Estimated by a model fitted to DFT

{"compound": "Be(0001) on TaN(10−11) (ε-TaN structure)", "method": "ML-r2SCAN+rVV10", "remark": "this method has passed no lab check, and failed one on pairs that react", "interfacial work of separation [J/m²]": 3.15}
{"compound": "film of RbI (110) (Fm-3m) on ScTaO4 (010) (P2/c)", "method": "ML-r2SCAN+rVV10", "interfacial work of separation [J/m²]": 0.45}
{"compound": "film of HfO2 (010) (Pbca) on SrCl2 (110) (Fm-3m)", "method": "ML-r2SCAN+rVV10", "interfacial work of separation [J/m²]": 0.91}
{"compound": "film of W (110) (Im-3m) on SrTl (100) (Pm-3m)", "method": "ML-r2SCAN+rVV10", "interfacial work of separation [J/m²]": 2.59}
{"compound": "film of FeAl3Si2 (001) (Pbcn) on SrBi2O4 (100) (C2/m)", "method": "ML-r2SCAN+rVV10", "remark": "this method failed a lab check: work of separation", "interfacial work of separation [J/m²]": 1}
{"compound": "film of Ga4GeO8 (20-1) (C2/m) on BaHI (001) (P4/nmm)", "method": "ML-r2SCAN+rVV10", "interfacial work of separation [J/m²]": 0.33}
{"compound": "film of CoSi (100) (P2_13) on Ag (111) (Fm-3m)", "method": "ML-r2SCAN+rVV10", "interfacial work of separation [J/m²]": 2.24}
{"compound": "film of Pm (0001) (P6_3/mmc) on Nb (100) (Im-3m)", "method": "ML-r2SCAN+rVV10", "interfacial work of separation [J/m²]": 2.95}
{"compound": "I4/mmm ZrAl3(001) on Fm-3m YSe(100)", "method": "ML-r2SCAN+rVV10", "interfacial work of separation [J/m²]": 1.93}
{"compound": "P-3m1 Ni2In3(01-11) on R-3m Bi2Te2Se(0001)", "method": "ML-r2SCAN+rVV10", "remark": "this method failed a lab check: work of separation", "interfacial work of separation [J/m²]": 0.61}
{"compound": "film of Co (100) (Fm-3m) on Pt (100) (Fm-3m)", "method": "ML-r2SCAN+rVV10", "interfacial work of separation [J/m²]": 5}
{"compound": "film of AgYTe2 (100) (P-42_1m) on BeS (110) (F-43m)", "method": "ML-r2SCAN+rVV10", "interfacial work of separation [J/m²]": 0.54}
{"compound": "film of PdCu3 (110) (Pm-3m) on YAg (110) (Pm-3m)", "method": "ML-r2SCAN+rVV10", "interfacial work of separation [J/m²]": 3.61}
{"compound": "film of Th (100) (Fm-3m) on LaNbO4 (010) (C2/c)", "method": "ML-r2SCAN+rVV10", "remark": "this method failed a lab check: work of separation", "interfacial work of separation [J/m²]": 1.28}
{"compound": "film of Cu2GeTe3 (101) (Imm2) on MoO2 (100) (P4_2/mnm)", "method": "ML-r2SCAN+rVV10", "interfacial work of separation [J/m²]": 0.63}
{"compound": "film of PbTiO3 (100) (Pm-3m) on CdTe (110) (F-43m)", "method": "ML-r2SCAN+rVV10", "interfacial work of separation [J/m²]": 0.38}